These notes report only estimates from a machine-learned model of what the named methods would give, not calculations or measurements. Some random noise has been added.

Note on the Ru interstitial held at the Al3V complex in silicon (remark: all defects neutral): stepwise interstitial binding energy with ML-HSE is 3.2 eV.
With ML-HSE, the binding energy (positive if they attract) (between neutral defects) for a lithium atom occupying a silicon lattice site next to a tantalum atom occupying a germanium lattice site in zinc-blende Si₀.₅Ge₀.₅ (ordered alloy) is about 2.86 eV.
The short answer is that the ML-HSE interstitial trapping energy for Ge containing the Ru_i defect attached to the vacancy-centred MgV cluster (remark: all defects neutral) is about 2.7 eV.
Using ML-HSE, we find that the interstitial-to-cluster binding energy for a vacancy decorated with one Sn on adjacent substitutional sites in α-Ge after capturing a single Li interstitial (remark: all defects neutral) is about 1.5 eV.
The ML-HSE data give the binding energy of the complex (positive = bound) for neutral defects for Cu on Si's site next to interstitial Nb in diamond cubic Si (Fd-3m) as 2.5 eV.
For the trap binding energy (last interstitial only, all species neutral, positive if trapped) for the defect in Ge made by adding an interstitial Hf atom to a single N3V defect, the ML-HSE value is about 4.2 eV.
Note on the (Nb_i–Y_Si) defect complex in zinc-blende SiGe (an ordered alloy): binding energy for neutral defects (positive means attraction) with ML-HSE is 1.87 eV.
The ML-HSE value of the overall binding energy for the Sn3SeV complex in Ge (remark: all defects neutral) is 4.33 eV.
The predicted complex binding energy (neutral defects, > 0 is attractive) for La on Si's site next to Mg on Si's site in zinc-blende SiGe (F-43m, an ordered alloy), using ML-HSE, is 0.5 eV.
The short answer is that the ML-HSE sequential binding energy (energy with which the preformed neutral cluster holds one further neutral interstitial) for the defect in α-Ge made by adding a single Pd interstitial to a vacant site bordered by one S in substitutional positions is 2.9 eV.
As for a monovacancy with one Al and three S substituted in its first shell in elemental silicon, the vacancy-dopant cluster binding energy (amount by which the neutral cluster lies below all its isolated neutral parts) with ML-HSE comes out at about 8.7 eV.
ML-HSE puts the trap binding energy (last interstitial only, all species neutral, positive if trapped) for a vacancy whose nearest neighbours include four Zn in Si with the N_i defect attached at 1.4 eV.
In this work, the binding energy of the complex for neutral defects (positive = bound) for Pd on a lattice site next to vanadium on a lattice site in silicon at the ML-HSE level is 2.1 eV.
